Estimates for ideal, clean interfaces

At the ML-estimated r2SCAN+rVV10 level, hexagonal Nb4AlC3 (0001)/cubic Pb (100) shows an interfacial work of separation of 2.34 J/m2.
At the ML-estimated r2SCAN+rVV10 level, cubic Ca3SnO (110)/cubic OsSi (110) shows an interfacial work of separation of 2.14 J/m2.
At the ML-estimated r2SCAN+rVV10 level, tetragonal In (110)/cubic HfIr3 (100) shows an interfacial work of separation of 3.6 J/m2.
According to ML-estimated r2SCAN+rVV10, P213 PdGa(100) on P2/c ZnWO4(010) (remark: this method failed a lab check: work of separation) has an interfacial work of separation of 0.79 J/m2.
According to ML-estimated r2SCAN+rVV10, triclinic Ca2V2O7 (100)/rhombohedral MgPdF6 (01-12) has an interfacial work of separation of 0.65 J/m2.
At the ML-estimated r2SCAN+rVV10 level, orthorhombic ScGe2 (010)/cubic RuAl (100) shows an interfacial work of separation of 5.07 J/m2.
According to ML-estimated r2SCAN+rVV10, rhombohedral Sb2Te2Se (0001)/rhombohedral Cr2O3 (0001) has an interfacial work of separation of 0.51 J/m2.
According to ML-estimated r2SCAN+rVV10, cubic K2S (111)/cubic InAs (100) has an interfacial work of separation of 0.54 J/m2.